Approximate values: calculated results with some random noise added.

Q: What is the approximate r²SCAN energy at the substitutional site in the seventh Ge atomic layer relative to the main interface site for GaAs on Ge(001) with Sb incorporated on Ge sites at the interface (1.55×10¹⁴ per cm²)? A: 0.11 eV.
We report the approximate HSE06 transition level ε(0/+1) measured down from the CBM for a defect pair of a Ge vacancy and a P dopant on a Ge site in alpha-quartz germanium dioxide (P3<sub>1</sub>21) (remark: the host may rearrange around P_Ge–v_Ge(+1); the host may rearrange around P_Ge–v_Ge(0); P_Ge–v_Ge can rearrange into a lower defect) as 2.44 eV.
The table lists the approximate HSE06 ΔE (substituting for N in bulk AlN, relative to the main interface site) for sulfur occupying the nitrogen site at the boundary between the AlN layer and the underlying GaN(0001) (2.85×10¹⁴ per cm²) as about 0.5 eV.
We report the approximate HSE06 association energy (positive if bound) for p-type limit, E<sub>F</sub> = E<sub>v</sub> for F on O's site next to interstitial H in wurtzite ZnO (P63mc) (remark: F_O–H_i(+2) is lower with its parts further apart) as -0.2 eV.
For the transition level ε(−2/−1) measured from the VBM of a defect pair of an Y dopant on a Hf site and an Y dopant on a Hf site in hafnon (hafnium silicate), approximate r²SCAN yields -0.13 eV.
Turning to a Σ5(310) CSL boundary in Rh decorated with C at interstice no. 1, the approximate r²SCAN segregation energy normalized by the number of defects amounts to about -0.70 eV.
The approximate HSE06 functional places the [0 0 1] migration barrier for interstitial K diffusion in α-quartz germanium dioxide (singly positive) at 0.16 eV.
Turning to InAlAs (In fraction 0.5625)/indium arsenide on InP(001), the approximate HSE06+SOC valence band offset (In<sub>0.5625</sub>Al<sub>0.4375</sub>As relative to InAs) amounts to -0.30 eV.
